Estimated by a model fitted to DFT

compound; symmetry; case; functional; result
wurtzite AlN; -; Ga-Cl pair (Ga(Al)–Clᵢ); estimated hybrid DFT (HSE06); association energy (energy cost of separating the pair) for neutral pair from neutral constituents 0.15 eV
zinc-blende GaAs; F-43m; Lu on Ga's site next to Zn on Ga's site; ML-estimated hybrid DFT (HSE06); association energy (energy cost of separating the pair) for (Lu(Ga)–Zn(Ga))⁻ formed from Lu(Ga)⁰ + Zn(Ga)⁻ 0.03 eV
wurtzite ZnO; P6₃mc, hexagonal; vacancy-N pair (Vac(Zn)–Nᵢ); surrogate hybrid DFT (HSE06); association energy (energy cost of separating the pair) for (Vac(Zn)–Nᵢ)²⁺ formed from Vac(Zn)⁰ + Nᵢ²⁺ 3.58 eV
β-Si₃N₄; -; Cd-P pair (CdSi–PSi); ML-estimated hybrid DFT (HSE06); association energy (energy cost of separating the pair) for neutral pair from neutral constituents 4.98 eV
sinoite (Si₂N₂O); -; F-S pair (FO–SN); estimated hybrid DFT (HSE06); association energy (energy cost of separating the pair) for (F(O)–S(N))⁰ formed from F(O)⁻ + S(N)⁺ 1.44 eV
C; Fd3̄m, cubic; Pt-Cr pair (Pt(C)–Crᵢ); ML-estimated hybrid DFT (HSE06); association energy (energy cost of separating the pair) for E_F at the CBM 3.21 eV
diamond cubic Si; Fd3̄m, cubic; F-Li pair (Fᵢ–Liᵢ); estimated hybrid DFT (HSE06); association energy (energy cost of separating the pair) for neutral pair from neutral constituents 1.57 eV
Cu₂O; Pn3̄m, cubic; Be-Na pair (Be(Cu)–Naᵢ); ML-predicted hybrid DFT (HSE06); association energy (energy cost of separating the pair) for neutral pair from neutral constituents 0.14 eV
periclase (MgO); -; Ti-Zn pair (TiMg–ZnMg); ML-hybrid DFT (HSE06); association energy (energy cost of separating the pair) for (Ti(Mg)–Zn(Mg))³⁺ formed from Ti(Mg)²⁺ + Zn(Mg)⁺ -0.66 eV
3C-SiC; F-43m; Ag on Si's site next to O on C's site; ML-predicted hybrid DFT (HSE06); association energy (energy cost of separating the pair) for E_F at midgap 3.31 eV
h-BN; -; As-N pair (AsB–NB); surrogate hybrid DFT (HSE06); association energy (energy cost of separating the pair) for (As(B)–N(B))⁻ formed from As(B)⁰ + N(B)⁻ 1.41 eV
α-quartz GeO2; P3121; Ba on Ge's site next to interstitial N; ML-predicted hybrid DFT (HSE06); association energy (energy cost of separating the pair) for E_F at the CBM -1.18 eV
zinc-blende ZnS; F-43m; N on S's site next to a vacancy of Zn; ML-predicted hybrid DFT (HSE06); association energy (energy cost of separating the pair) for (N(S)–Vac(Zn))³⁻ formed from N(S)⁻ + Vac(Zn)²⁻ -1.2 eV
HfO2; Pca21; N on O's site next to a vacancy of Hf; estimated hybrid DFT (HSE06); association energy (energy cost of separating the pair) for (N(O)–Vac(Hf))⁰ formed from N(O)⁺ + Vac(Hf)⁻ 4.27 eV
hexagonal GaN; -; Be-H pair (Beᵢ–Hᵢ); ML-hybrid DFT (HSE06); association energy (energy cost of separating the pair) for E_F at midgap -0.4 eV
cubic Sc2O3; Ia-3; S on O's site next to Ti on Sc's site; ML-estimated hybrid DFT (HSE06); association energy (energy cost of separating the pair) for E_F at midgap 0.51 eV
α-Al₂O₃; -; Sn-F pair (Sn(Al)–Fᵢ); surrogate hybrid DFT (HSE06); association energy (energy cost of separating the pair) for (Sn(Al)–Fᵢ)²⁻ formed from Sn(Al)⁻ + Fᵢ⁻ 0.16 eV
cubic Y2O3; Ia-3; Al on Y's site next to Ga on O's site; ML-estimated hybrid DFT (HSE06); association energy (energy cost of separating the pair) for (Al(Y)–Ga(O))⁰ formed from Al(Y)⁰ + Ga(O)⁰ 1.56 eV
HfSiO₄; I4₁/amd, tetragonal; Ge-K pair (Ge(Hf)–Kᵢ); ML-hybrid DFT (HSE06); association energy (energy cost of separating the pair) for (Ge(Hf)–Kᵢ)⁺ formed from Ge(Hf)⁰ + Kᵢ⁺ 0.59 eV
monoclinic ZrO₂; -; Mg-N pair (Mg(Zr)–Nᵢ); ML-predicted hybrid DFT (HSE06); association energy (energy cost of separating the pair) for Fermi level at the host's own trapped hole's level 1.33 eV
tetragonal SrTiO₃; I4/mcm, tetragonal; Zn-Cl pair (Zn(Sr)–Clᵢ); ML-predicted hybrid DFT (HSE06); association energy (energy cost of separating the pair) for neutral pair from neutral constituents 0.57 eV
rutile SnO₂; -; Cd-Se pair (CdSn–SeO); estimated hybrid DFT (HSE06); association energy (energy cost of separating the pair) for neutral pair from neutral constituents 2.5 eV
cubic In₂O₃; -; Si-vacancy pair (SiO–VIn); ML-hybrid DFT (HSE06); association energy (energy cost of separating the pair) for E_F at the CBM 4.27 eV
zincblende CdTe; -; Be-Re pair (BeCd–ReCd); surrogate hybrid DFT (HSE06); association energy (energy cost of separating the pair) for (Be(Cd)–Re(Cd))⁰ formed from Be(Cd)⁰ + Re(Cd)⁰ 0.02 eV